These calculated values have been blurred a little, so none is exact.

For substitutional Al on Ge or Si sites at the Si₀.₅Ge₀.₅/Si(110) interface (0.6×10¹⁴ cm⁻²) (remark: the alloy is an ordered stand-in), the impurity energy at the interface relative to the Si interior expected from approximate DFT (r2SCAN) is about -0.2 eV.
The table lists the approximate DFT (r2SCAN) peak energy of the highest guest-atom jump for the indium–vacancy pair moving on the tungsten sublattice in bcc W as about 0.20 eV.
The approximate r2SCAN+rVV10 with HSE06 band edges prediction for the CBO (top layer − the bottom layer) of PtS2 on ZrSeS is about 0.28 eV.
What does approximate r2SCAN with HSE06 band edges give for the n-type Schottky barrier height of Cr on CdZnTe2(001) (remark: this method failed a lab check: a barrier's change between two contacts on one III–V crystal; this method failed a lab check: a barrier's change between two nitrides or other such compounds on Si or Ge)? about 0.5 eV.
Density functional theory with approximate hybrid DFT (HSE06) puts the E_bind (F_C (q = +1) + Nᵢ (q = 0) ⇌ (F_C–Nᵢ) (q = +1), positive = bound) for the nitrogen–fluorine complex (Nᵢ–F_C) in 4H-SiC (remark: F_C–N_i can rearrange into a lower defect; N_i can rearrange into a lower defect) at about 4.1 eV.
The entry for the oxygen–oxygen complex (O_P–O_P) in zinc-blende InP (#216) records the approximate DFT (r2SCAN) minimum computed energy of the pair at 5.91 Å relative to the pair at its shortest separation (total charge +2) as 0.1 eV.
When a-Ti₀.₅₀(Si,Ge)0.50/Si₀.₅Ge₀.₅ interface model 22 with As_Ge in plane 4 (site 3, first shell of 2 Ge and 2 Si) is treated with approximate HSE06+SOC, the ΔΦBn is -0.8 eV.
With exchange and correlation described by approximate DFT (r2SCAN), the energy to transfer the dopant from the Si₀.₅Ge₀.₅ interior to the interface for substitutional In on Ge or Si sites at the Si₀.₅Ge₀.₅/Si(111) interface (0.65×10¹⁴ cm⁻²) (remark: the alloy is an ordered stand-in) is about 0.05 eV.
We report the approximate HSE06+SOC CBO (second layer − the first layer) for an AlP/AlAs₀.₃₁₂₅P₀.₆₈₇₅ heterostructure, strained to AlAs₀.₃₁₂₅P₀.₆₈₇₅ (001) as 0.31 eV.
Going by approximate hybrid DFT (HSE06), the metastable (+2/+1) thermodynamic transition level above the valence band edge for the carbon–carbon complex (C_Al–C_Al) in alpha-Al₂O₃ should be about 4.33 eV.
